Task: estimate the ML-r2SCAN+U result for the Cr–Sc antisite pair in Ge3ScCrO6 (R-3c, rhombohedral) (charge: 0).
Answer: defect formation energy E_form of a closely spaced antisite pair 1.25 eV

Q: What does ML-r2SCAN give for the V–Te antisite pair in VCu3Te3Se (R3m, rhombohedral) (charge: 0)?
A: The defect formation energy E_form of a closely spaced antisite pair is 4.47 eV.

Q: What does ML-r2SCAN give for the Be–Hg antisite pair in Be3HgS4 (P-43m, cubic) (charge: 0)?
A: The defect formation energy E_form of a closely spaced antisite pair is -0.08 eV.

Task: estimate the ML-r2SCAN+U result for Sr and Zn on each other's sites in Sr2ZnO3 (C2/c) (charge: 0).
Answer: defect formation energy E_form of a closely spaced antisite pair 2.90 eV